Machine-learning estimates for possibly hypothetical materials (not calculations).

According to ML-r²SCAN with HSE06 band edges, a Mn atom occupying a Ga lattice site in gallium phosphide (P63mc) (under the most favorable growth conditions for the defect) (remark: further charges may be stable) has an E_f(q = 0, E_F = E_VBM) of 1.07 eV. At the ML-r²SCAN+rVV10 with HSE06 band edges level, a P self-interstitial in AlZn2P5 (I-4) (under the most favorable growth conditions for the defect) (remark: further charges may be stable) shows an E_f(q = 0, E_F = E_VBM) of 3.01 eV. According to ML-r²SCAN with HSE06 band edges, antisite Ba on the In sublattice in In2Ba4O7 (Cmcm) (under the most favorable growth conditions for the defect) (remark: further charges may be stable) has an E_f(q = 0, E_F = E_VBM) of 2.21 eV. According to ML-r²SCAN with HSE06 band edges, a Br atom occupying a S lattice site in Cu2SiS3 (Cc) (under the most favorable growth conditions for the defect) (remark: further charges may be stable) has an E_f(q = 0, E_F = E_VBM) of 2.15 eV. According to ML-r²SCAN with HSE06 band edges, an O atom occupying an As lattice site in Zn2Sr2As3 (C2/m) (under the most favorable growth conditions for the defect) (remark: further charges may be stable) has an E_f(q = 0, E_F = E_VBM) of 2.07 eV. According to ML-r²SCAN+rVV10 with HSE06 band edges, a vacant Te site in Cd2ZnBeLi2Te4Se2 (I-4) (under the most favorable growth conditions for the defect) (remark: further charges may be stable) has an E_f(q = 0, E_F = E_VBM) of 1.25 eV. At the ML-r²SCAN with HSE06 band edges level, a Sr atom occupying a Ge lattice site in CdAg2GeS4 (I-42m) (under the most favorable growth conditions for the defect) (remark: further charges may be stable) shows an E_f(q = 0, E_F = E_VBM) of 3.06 eV. At the ML-r²SCAN with HSE06 band edges level, In on Ga's site in Ga2O3 (C2/m) (in the growth that favours it most) (remark: further charges may be stable) shows an E_f(q = 0, E_F = E_VBM) of 0.46 eV.